Machine-learning estimates, not calculations

| compound | functional | remark | result |
|---|---|---|---|
| bismuth trifluoride (100) on top of argon (111) | ML-estimated r2SCAN+rVV10 | - | work per unit area to separate the interface into two free surfaces 0.18 J/m^2 |
| Y2BiO2 (101) on top of Li2PdO2 (001) | ML-estimated r2SCAN+rVV10 | this method failed a lab check: work of separation | work per unit area to separate the interface into two free surfaces 1.54 J/m^2 |
| lanthanum monosulfide (100) on top of zinc rhodium oxide (100) | ML-estimated r2SCAN+rVV10 | this method failed a lab check: work of separation | work per unit area to separate the interface into two free surfaces 4.26 J/m^2 |
| yttrium dodecaboride (110) on top of tellurium (10-10) | ML-estimated r2SCAN+rVV10 | this method failed a lab check: work of separation | work per unit area to separate the interface into two free surfaces 1.48 J/m^2 |
| NbAu2 (10-11) on top of zirconium digermanide (010) | ML-estimated r2SCAN+rVV10 | - | work per unit area to separate the interface into two free surfaces 3.1 J/m^2 |
| terbium (10-10) on top of TiIr3 (100) | ML-estimated r2SCAN+rVV10 | - | work per unit area to separate the interface into two free surfaces 4.72 J/m^2 |
| film of copper (001) on scandium nitride (001) (rock salt structure) | ML-estimated r2SCAN+rVV10 | this method failed its lab check | reversible work per unit area to separate the interface into two free surfaces 1.58 J/m^2 |
| zirconium digermanide (010) on top of HfRu (100) | ML-estimated r2SCAN+rVV10 | - | work per unit area to separate the interface into two free surfaces 4.24 J/m^2 |
| titanium aluminum carbide 312 (0001) on top of LaPd3 (111) | ML-estimated r2SCAN+rVV10 | - | work per unit area to separate the interface into two free surfaces 3.8 J/m^2 |
| LaNi2 (100) on top of holmium (10-10) | ML-estimated r2SCAN+rVV10 | - | work per unit area to separate the interface into two free surfaces 2.79 J/m^2 |
| niobium-germanium (100) on top of lutetium monosulfide (100) | ML-estimated r2SCAN+rVV10 | - | work per unit area to separate the interface into two free surfaces 2.38 J/m^2 |
| titanium trisulfide (001) on top of Ba3P14 (010) | ML-estimated r2SCAN+rVV10 | - | work per unit area to separate the interface into two free surfaces 0.24 J/m^2 |
| neodymium monoselenide (100) on top of Co2MnGa (110) | ML-estimated r2SCAN+rVV10 | - | work per unit area to separate the interface into two free surfaces 2.1 J/m^2 |
| Pd2B (010) on top of SrPd2 (110) | ML-estimated r2SCAN+rVV10 | - | work per unit area to separate the interface into two free surfaces 3.08 J/m^2 |
| tin (100) on top of V8N (110) | ML-estimated r2SCAN+rVV10 | - | work per unit area to separate the interface into two free surfaces 3.32 J/m^2 |
| CaAg (001) on top of TbMg (100) | ML-estimated r2SCAN+rVV10 | - | work per unit area to separate the interface into two free surfaces 1.74 J/m^2 |
| beryllium sulfide (100) on top of cubic carbon (100) | ML-estimated r2SCAN+rVV10 | - | work per unit area to separate the interface into two free surfaces 1.8 J/m^2 |
| titanium monosilicide (001) on top of SrAu2O4 (112) | ML-estimated r2SCAN+rVV10 | this method failed a lab check: work of separation | work per unit area to separate the interface into two free surfaces 3.64 J/m^2 |
| RbHoO2 (0001) on top of magnesium germanium phosphide (100) | ML-estimated r2SCAN+rVV10 | - | work per unit area to separate the interface into two free surfaces 0.4 J/m^2 |
| film of palladium (001) on Pb-terminated lead titanate (100) (tetragonal perovskite structure) | ML-estimated r2SCAN+rVV10 | this method failed a lab check: a work of adhesion's change between two substrates | reversible work per unit area to separate the interface into two free surfaces 1.18 J/m^2 |
| Fm-3m CoSi2(111) on Pc Ag2ZnSiS4(010) | ML-estimated r2SCAN+rVV10 | this method failed a lab check: work of separation | work per unit area to separate the interface into two free surfaces 1.13 J/m^2 |
| I4/mcm Fe2B(101) on P-31c Ti6O(10-10) | ML-estimated r2SCAN+rVV10 | - | work per unit area to separate the interface into two free surfaces 4.51 J/m^2 |
| hexagonal cadmium sulfide (10-10) on top of MgSe2 (100) | ML-estimated r2SCAN+rVV10 | - | work per unit area to separate the interface into two free surfaces 0.57 J/m^2 |
| I4/mmm Hf3Te2(001) on P42/n Hf3Ge(100) | ML-estimated r2SCAN+rVV10 | - | work per unit area to separate the interface into two free surfaces 1.59 J/m^2 |